| Crystal | Space group | Case | Functional | Valence band maximum below the vacuum level [eV] |
|---|---|---|---|---|
| KCoRhSe3 | P21/m | (001) surface, from the bulk band edges | ML-r2SCAN | 2.90 |
| InHgPSe(11-20) surface | R3m | from the bulk band edges | ML-HSE06 | 5.64 |
| BeB₂H₈(001) surface | Fddd | from the bulk band edges | ML-r2SCAN | 8.26 |
| lithium hexafluorozirconate (Li₂ZrF₆) | C2/c | (20-1) surface plane, from the bulk band edges | ML-HSE06 | 11.10 |
| HgTe | F-43m | (110) surface, from the bulk band edges | ML-r²SCAN+rVV10 | 5.09 |
| GdTaO4 | P2/c | (010) surface, from the bulk band edges | ML-HSE06 | 8.56 |
| K₃Sb₂N₃O₉F₆(100) surface | C2/c | from the bulk band edges | ML-HSE06 | 7.34 |
| arsenopyrite-type RuSbS(001) surface | - | from the bulk band edges | ML-HSE06 | 5.19 |
| GaCaO₂Br(201) surface | C2/m | from the bulk band edges | ML-HSE06 | 7.59 |
| CoAg₃F₆(100) surface | C2/m | from the bulk band edges | ML-r2SCAN | 6.64 |
| SnVO₅Cr(010) surface | P-1 | from the bulk band edges | ML-HSE06 | 6.12 |
| CuLa₂SbS₅(110) surface | Ima2 | from the bulk band edges | ML-r2SCAN | 5.31 |
| YGa3S6 | P63/mcm | (10-11) surface, from the bulk band edges | ML-HSE06 | 6.77 |
| ordered Mg₀.₅Hg₀.₅S(110) surface | I-42d | from the bulk band edges | ML-r2SCAN | 6.36 |
| Sr3MnO5 | P4cc | (100) surface, from the bulk band edges | ML-HSE06 | 4.34 |
| Ba3CaNb2O9 | C2/c | (001) surface, from the bulk band edges | ML-HSE06 | 4.80 |